Machine-learning estimates for materials that may not exist (not first-principles results):

amorphous W63Ir31Ni6 by ML-r²SCAN (remark: a learned potential made the glass) -> ΔE_form 0.15 eV per atom
amorphous Si47Hf29Sr24 oxide by ML-r²SCAN+rVV10 (remark: a learned potential made the glass) -> ΔE_form -3.31 eV per atom
amorphous Ta51Al49 by ML-r²SCAN (remark: a learned potential made the glass) -> ΔE_form -0.09 eV per atom
amorphous 66.3SiO2·30.1CaO·3.6B2O3 by ML-r²SCAN+rVV10 (remark: a learned potential made the glass) -> ΔE_form -3.07 eV per atom
amorphous Ga74Sb26 by ML-r²SCAN+rVV10 (remark: a learned potential made the glass) -> ΔE_form 0.10 eV per atom
amorphous 74.3HfO2·9.3In2O3·16.4ZrO2 by ML-r²SCAN+rVV10 (remark: a learned potential made the glass) -> ΔE_form -3.43 eV per atom
amorphous Ni37Co37B26 by ML-r²SCAN (remark: a learned potential made the glass) -> ΔE_form -0.03 eV per atom
amorphous Co78Ni7B15 by ML-r²SCAN (remark: a learned potential made the glass) -> ΔE_form 0.06 eV per atom
amorphous 87Nb2O5·13Al2O3 by ML-r²SCAN+rVV10 (remark: a learned potential made the glass) -> ΔE_form -2.87 eV per atom
amorphous 80.2ZrO2·19.8La2O3 by ML-r²SCAN+rVV10 (remark: a learned potential made the glass) -> ΔE_form -3.72 eV per atom
amorphous Si29C29N10H32 (density 2.408 g/cm³) by ML-r²SCAN+rVV10 (remark: a learned potential made the glass) -> ΔE_form -0.15 eV per atom
amorphous 61SrO·23ZrO2·16HfO2 by ML-r²SCAN+rVV10 (remark: a learned potential made the glass) -> ΔE_form -3.40 eV per atom
amorphous 78HfO2·12SrO·10ZnO by ML-r²SCAN+rVV10 (remark: a learned potential made the glass) -> ΔE_form -3.56 eV per atom
amorphous In9Ge24P11S56 by ML-r²SCAN+rVV10 (remark: a learned potential made the glass) -> ΔE_form -0.28 eV per atom
amorphous Al58Ag3Te22Se17 by ML-r²SCAN+rVV10 (remark: a learned potential made the glass) -> ΔE_form -0.36 eV per atom
amorphous 54.7ZnO·33.5WO3·11.7Ta2O5 by ML-r²SCAN+rVV10 (remark: a learned potential made the glass) -> ΔE_form -2.23 eV per atom
amorphous 53Y2O3·25Ga2O3·22B2O3 by ML-r²SCAN+rVV10 (remark: a learned potential made the glass) -> ΔE_form -3.15 eV per atom
amorphous Ta45Al34Si21 by ML-r²SCAN (remark: a learned potential made the glass) -> ΔE_form -0.20 eV per atom
amorphous 44.9Ga2O3·55.1SiO2 by ML-r²SCAN+rVV10 (remark: a learned potential made the glass) -> ΔE_form -2.36 eV per atom
amorphous 58.5Al2O3·22.6B2O3·7.5La2O3·11.3HfO2 by ML-r²SCAN+rVV10 (remark: a learned potential made the glass) -> ΔE_form -3.16 eV per atom
amorphous Si62Ga38 oxide by ML-r²SCAN+rVV10 (remark: a learned potential made the glass) -> ΔE_form -2.58 eV per atom
amorphous 23.6In2O3·40.5SnO2·24.3SiO2·11.5Al2O3 by ML-r²SCAN+rVV10 (remark: a learned potential made the glass) -> ΔE_form -2.21 eV per atom
amorphous Mg40Ta39B21 oxide by ML-r²SCAN+rVV10 (remark: a learned potential made the glass) -> ΔE_form -2.93 eV per atom
amorphous Hf0.42Si0.37Lu0.21O0.758N0.758 by ML-r²SCAN+rVV10 (remark: a learned potential made the glass) -> ΔE_form -2.44 eV per atom
amorphous Ti28Si36Se36 by ML-r²SCAN+rVV10 (remark: a learned potential made the glass) -> ΔE_form -0.55 eV per atom
amorphous In74Ga14Al10Si2 oxide by ML-r²SCAN+rVV10 (remark: a learned potential made the glass) -> ΔE_form -1.98 eV per atom
amorphous Si86Mg7B7 oxynitride with 15% N by ML-r²SCAN+rVV10 (remark: a learned potential made the glass) -> ΔE_form -2.59 eV per atom
amorphous Ir50W39Au11 by ML-r²SCAN (remark: a learned potential made the glass) -> ΔE_form 0.10 eV per atom
amorphous P19S81 by ML-r²SCAN+rVV10 (remark: a learned potential made the glass) -> ΔE_form -0.08 eV per atom
amorphous Si0.51Al0.26Y0.23O0.702N0.702 by ML-r²SCAN+rVV10 (remark: a learned potential made the glass) -> ΔE_form -2.26 eV per atom
amorphous Zr4Si73N23 (density 2.512 g/cm³) by ML-r²SCAN+rVV10 (remark: a learned potential made the glass) -> ΔE_form -0.26 eV per atom
amorphous 56.5TiO2·34.8HfO2·8.7Ta2O5 by ML-r²SCAN+rVV10 (remark: a learned potential made the glass) -> ΔE_form -3.38 eV per atom